{"formula": "LaZn on ZnO(000-1)", "xc": "ML-r2SCAN with HSE06 band edges", "remark": "this method failed a lab check", "electron barrier [eV]": -0.1}
{"formula": "CrSi/AlN(0001) Schottky contact", "xc": "ML-r2SCAN with HSE06 band edges", "remark": "this method failed a lab check", "electron barrier [eV]": 2.5}
{"formula": "ReSi/BP(110) Schottky contact", "xc": "ML-r2SCAN with HSE06 band edges", "remark": "this method failed a lab check", "electron barrier [eV]": 1.3}
{"formula": "PtPb4/SiGe(001) Schottky contact", "xc": "ML-r2SCAN with HSE06 band edges", "remark": "this method failed a lab check", "electron barrier [eV]": 0.8}
{"formula": "Ni3Sn4 on O-terminated diamond(111)", "xc": "ML-r2SCAN with HSE06 band edges", "remark": "this method failed a lab check", "electron barrier [eV]": 4.2}
{"formula": "Zr2Co on AlN(0001)", "xc": "ML-r2SCAN with HSE06 band edges", "remark": "this method failed a lab check", "electron barrier [eV]": 2.8}
{"formula": "LaRh3 on AlAs(001)", "xc": "ML-r2SCAN with HSE06 band edges", "remark": "this method failed a lab check", "electron barrier [eV]": 0.7}
{"formula": "Ni5Ga3/InAs(110) Schottky contact", "xc": "ML-r2SCAN with HSE06 band edges", "remark": "this method failed a lab check", "electron barrier [eV]": -0.5}